Estimates for ideal, clean interfaces

LuIr₂(111) with a fcc Co(111) overlayer / surrogate r2SCAN+rVV10 / work of separation 3.81 J/m²
P63mc CdS(0001)B on R3m InSe(0001) / surrogate r2SCAN+rVV10 / work of separation 0.38 J/m²
LiPd(0001) with a cubic La(100) overlayer / surrogate r2SCAN+rVV10 / work of separation 3.22 J/m²
CoSi(110) with a Pb(111) overlayer / surrogate r2SCAN+rVV10 / work of separation 1.59 J/m²
PtGe(001) with a Pd₂B(101) overlayer / surrogate r2SCAN+rVV10 / work of separation 2.29 J/m²
Ca(111) with a Ni₃P(110) overlayer / surrogate r2SCAN+rVV10 / work of separation 2.43 J/m²
CdP₂(100) with an In(001) overlayer / surrogate r2SCAN+rVV10 (remark: this method failed a lab check: work of separation) / work of separation 0.81 J/m²
TiAl₃(001) with a TaB₂(10-12) overlayer / surrogate r2SCAN+rVV10 / work of separation 3.82 J/m²
Mg(0001) with a Cr₅B₃(001) overlayer / surrogate r2SCAN+rVV10 / work of separation 2.85 J/m²
Nb₅Si₃(101) with a TaN(11-20) [P-6m2] overlayer / surrogate r2SCAN+rVV10 / work of separation 4.54 J/m²
cubic CdS(100) with a V₂AlC(0001) overlayer / surrogate r2SCAN+rVV10 (remark: this method failed a lab check: work of separation) / work of separation 3.05 J/m²
PdSb₂(100) with a MoC(10-10) overlayer / surrogate r2SCAN+rVV10 / work of separation 1.98 J/m²
Pm-3n V3Ge(111) on Cmcm HfTe5(010) / surrogate r2SCAN+rVV10 / work of separation 1.99 J/m²
LaZn₅(0001) with a WSi₂(110) overlayer / surrogate r2SCAN+rVV10 / work of separation 3.17 J/m²
RuAl(110) on ZnGa2O4(001) (spinel structure) / surrogate r2SCAN+rVV10 (remark: this method failed a lab check: a work of adhesion's change between two substrates) / work of separation 1.4 J/m²
Fm-3m LaSb(100) on P42/mnm RuO2(101) / surrogate r2SCAN+rVV10 / work of separation 1.63 J/m²
LaS(100) with a CuS₂(100) overlayer / surrogate r2SCAN+rVV10 / work of separation 2.18 J/m²
V₅Si₃(101) with an Au(100) overlayer / surrogate r2SCAN+rVV10 / work of separation 3.35 J/m²
YB₆(110) with a Nb₅Se₄(110) overlayer / surrogate r2SCAN+rVV10 / work of separation 1.32 J/m²
AuZn(111) with an Au(111) overlayer / surrogate r2SCAN+rVV10 / work of separation 2.16 J/m²
Pm-3m HfRu(111) on Fm-3m HfN(100) / surrogate r2SCAN+rVV10 / work of separation 3.36 J/m²
ScSi(010) with a Ti(10-10) overlayer / surrogate r2SCAN+rVV10 / work of separation 2.96 J/m²
TiS₂(0001) with a SrS(100) overlayer / surrogate r2SCAN+rVV10 / work of separation 0.44 J/m²
Ag₂ZnSnS₄(001) with a SrTl(100) overlayer / surrogate r2SCAN+rVV10 (remark: this method failed a lab check: work of separation) / work of separation 2.5 J/m²